Surrogate-model predictions for real and hypothetical materials

Rb2CeCl6 in P-3m1 was studied in ML-r²SCAN+rVV10 and HSE06, where its ion-clamped dielectric constant equals 2.97.
Within ML-HSE06, on the structure from r²SCAN+rVV10, RbAg5Te4P4S12 in I-4m2 is found to have an electronic contribution to the relative permittivity at the HSE06 level of 6.24.
Within ML-HSE06, CaBiO3 (calcium bismuth oxide) in C2/m is found to have an ion-clamped dielectric constant of 5.48.
Within ML-HSE06, on the structure from r²SCAN+U, LiTaTi3FeBiO10 in R3 is found to have an ion-clamped dielectric constant of 5.87.